Neural-network predictions

According to ML-HSE, trigonal AlThSbO$_{6}$ [P312] has a predicted electronic band gap of 5.73 eV. According to ML-HSE06 with spin-orbit coupling, monoclinic Zn$_{4}$Ge$_{4}$PdPb$_{3}$O$_{16}$ [P2] has a predicted electronic band gap of 2.94 eV. At the ML-HSE level, trigonal LiCaAlTeO$_{6}$ [P312] shows a predicted electronic band gap of 5.44 eV. According to ML-HSE, Mn2NbSnMoP5 [R-3m] has a predicted electronic band gap of 0.00 eV. At the ML-HSE level, monoclinic K$_{4}$ZnS$_{3}$ [Cc] shows a predicted electronic band gap of 3.17 eV. According to ML-HSE, Pt4CuInBi3 [P-6m2] has a predicted electronic band gap of 0.00 eV. According to ML-HSE, monoclinic Bi$_{7}$AlV$_{24}$O$_{72}$ [C2] has a predicted electronic band gap of 3.69 eV. At the ML-HSE level, monoclinic Bi$_{2}$MnF$_{8}$ [C2/m] shows a predicted electronic band gap of 4.98 eV. At the ML-HSE level, tetragonal Ag$_{2}$MgSiO$_{4}$ [I4$_{1}$md] shows a predicted electronic band gap of 2.14 eV. At the ML-HSE level, triclinic ZnMo$_{3}$F$_{20}$ [P$\bar{1}$] shows a predicted electronic band gap of 4.84 eV. According to ML-HSE, monoclinic Ag$_{2}$PtP$_{2}$O$_{7}$ [C2/c] has a predicted electronic band gap of 3.23 eV. According to ML-HSE, cubic Pd$_{3}$TcF$_{12}$ [Im$\bar{3}$m] has a predicted electronic band gap of 1.30 eV. According to ML-HSE, CaAu2F8 [I422] has a predicted electronic band gap of 4.36 eV. According to ML-HSE, monoclinic Sr$_{5}$CaBr$_{12}$ [C2/m] has a predicted electronic band gap of 5.60 eV. According to ML-HSE, cubic TiW$_{3}$N$_{4}$ [Pm$\bar{3}$m] has a predicted electronic band gap of 0.00 eV. At the ML-HSE level, tetragonal Co$_{3}$CuAl$_{4}$ [P4/mmm] shows a predicted electronic band gap of 0.00 eV. According to ML-GW (G₀W₀@HSE06), triclinic La$_{2}$ZnMoO$_{6}$ [P$\bar{1}$] has a predicted electronic band gap of 2.12 eV. At the ML-HSE level, triclinic La$_{4}$Zr$_{2}$TiHgO$_{13}$ [P1] shows a predicted electronic band gap of 3.85 eV. At the ML-HSE level, La2CuAgSn2 [P-6m2] shows a predicted electronic band gap of 0.00 eV. At the ML-HSE level, tetragonal Tl$_{3}$InAt$_{4}$ [I4/mmm] shows a predicted electronic band gap of 1.37 eV. At the ML-HSE level, GaTiSe3 [P21/m] shows a predicted electronic band gap of 1.01 eV. At the ML-HSE level, triclinic C$_{13}$H$_{16}$Ni$_{2}$Se$_{3}$ [P$\bar{1}$] shows a predicted electronic band gap of 2.28 eV. According to ML-HSE, Cs3Cu2Cl5 [Cm] has a predicted electronic band gap of 4.04 eV. According to ML-HSE, triclinic InGaFe$_{2}$S$_{6}$ [P$\bar{1}$] has a predicted electronic band gap of 1.69 eV.